Surrogate-model predictions

When substitutional O on the N site adjacent to a single Be interstitial in hexagonal GaN is calculated with estimated HSE06, the energy lowering upon pairing, O_N(+1) + Be_i(+2) → O_N–Be_i(+3) is -1.23 eV.
When the As vacancy with Cl occupying one As site as its nearest neighbour in CuAu-type InGaAs2 (an ordered alloy) is calculated with surrogate HSE06, the charge-neutral pair binding energy is 0.32 eV.
We ran ML-predicted HSE06 on the Sc_Si-Li_i pair in α-quartz SiO2 and found that its energy released by the reaction Sc_Si(0) + Li_i(+1) → Sc_Si–Li_i(+1) is 0.57 eV.
We ran ML-estimated HSE06 on interstitial C immediately neighbouring Na at a site normally held by La in hexagonal La2O3 (P-3m1) and found that its neutral-state association energy is 5.29 eV.
We ran ML-estimated HSE06 on an extra F atom between lattice sites adjacent to a single Ga atom replacing Cd in zinc-blende CdTe (F-43m) and found that its binding energy (positive if they attract) (Ga_Cd(+1) + F_i(-1) → Ga_Cd–F_i(0)) is 0.46 eV.
We ran surrogate HSE06 on the Mg_Ge-F_i pair in quartz-type GeO2 and found that its energy gain upon Mg_Ge(0) + F_i(0) → Mg_Ge–F_i(0) is 1.45 eV.
When Ga at a site normally held by As immediately neighbouring Zr on the Ga sublattice in ZB GaAs is calculated with estimated HSE06, the binding energy (attraction positive) for Ga_As(0) + Zr_Ga(+1) → Ga_As–Zr_Ga(+1) is 0.37 eV.
We ran ML-HSE06 on the nearest-neighbour pair of an extra Na atom between lattice sites and one P atom in place of a host Si atom in silicon and found that its binding energy with pair and constituents neutral is 0.07 eV.
When La on In's site next to Si on In's site in bixbyite In2O3 is calculated with estimated HSE06, the pair binding energy for a Fermi level at mid-gap is 0.39 eV.
We ran ML-estimated HSE06 on the nearest-neighbour configuration of Cl at an interstitial site and one Si atom in place of a host Al atom in wurtzite AlN and found that its defect-pair binding energy for Si_Al(+1) + Cl_i(0) → Si_Al–Cl_i(+1) is 0.29 eV.
When Si on the W site paired with a Co_i interstitial in bulk 2H-WS2 is calculated with ML-HSE06, the binding energy (positive if they attract) (Si_W(-1) + Co_i(+1) → Si_W–Co_i(0)) is 0.81 eV.
When Ga on the B sublattice directly beside substitutional Y on the B site in cubic BAs is calculated with ML-predicted HSE06, the charge-neutral pair binding energy is -0.1 eV.
When Ag on the Zn site paired with a vacancy on the Zn site in wurtzite ZnO is calculated with ML-predicted HSE06, the energy gain upon Ag_Zn(-1) + v_Zn(-2) → Ag_Zn–v_Zn(-3) is -0.77 eV.
When the P-on-O substitution and Ta on the Hf sublattice side by side in monoclinic HfO2 is calculated with surrogate HSE06, the binding energy (positive if they attract) (P_O(+3) + Ta_Hf(+1) → P_O–Ta_Hf(+4)) is -0.37 eV.
We ran estimated HSE06 on the Ti_Ge-Cr_i pair in diamond-cubic Ge (Fd-3m) and found that its binding energy of the pair in charge state +1 is 0.4 eV.
We ran ML-estimated HSE06 on the Ge_In-Zn_In pair in zinc-blende InP (F-43m) and found that its binding energy (positive if they attract) (between neutral defects) is 1.63 eV.
We ran estimated HSE06 on Fe on Al's site next to S on O's site in θ-Al2O3 and found that its complex binding energy, Fe_Al(-2) + S_O(0) → Fe_Al–S_O(-2) is 0.67 eV.
When Si on Mo's site next to Ta on Mo's site in bulk 2H-MoS2 is calculated with ML-HSE06, the binding energy, neutral complex from neutral partners is 0.02 eV.
When bismuth on the carbon site next to phosphorus in place of one silicon atom in 4H-SiC is calculated with estimated HSE06, the fixed-charge binding energy for Bi_C(-1) + P_Si(+1) → Bi_C–P_Si(0) is 1.31 eV.
We ran ML-predicted HSE06 on Mo substituting for B next to substitutional Si on the B sublattice in bulk hexagonal BN and found that its energy released by the reaction Mo_B(0) + Si_B(0) → Mo_B–Si_B(0) is 1.22 eV.
When a Br_O substitution beside an Al_Ga substitution in β-Ga2O3 is calculated with ML-estimated HSE06, the binding energy (positive if they attract) (between neutral defects) is -0.06 eV.
We ran estimated HSE06 on a vacancy of Zr next to interstitial Cu in monoclinic ZrO2 and found that its binding energy (positive if they attract) (Fermi level at the host's own trapped hole's level) is 0.47 eV.
When B in place of one Ge atom paired with a Zn_Ge substitution in zinc-blende SiGe (F-43m) (an ordered alloy) is calculated with surrogate HSE06, the E_B (neutral) is -0.54 eV.
We ran ML-estimated HSE06 on a vanadium interstitial complexed with a Nb-for-Si substitution in zircon-type ZrSiO4 and found that its E_bind (Nb_Si[+] + vanadium_i[2+] -> (Nb_Si-vanadium_i)[3+], isolated defects minus complex) is -0.46 eV.